Task: estimate the ML-r²SCAN+rVV10 result for amorphous Ge34Sb13Se53 (remark: a learned potential made the glass).
Answer: Young's modulus of elasticity 25 GPa

Q: What does ML-hybrid DFT (HSE06) give for YSc2TaO7 (Imma)?
A: The predicted energy gap is 4.6 eV.

Q: What does ML-r²SCAN+rVV10 with HSE06 band edges give for Rh(111) on Ta3N5(110) (pseudobrookite structure)?
A: The φ_Bn is 0.7 eV.

Q: What does ML-r²SCAN+U give for francisite-type BiCu3O8Se2Br (for T = 300 K)?
A: The isotopically pure κ_ph is 1.4 W/m-K.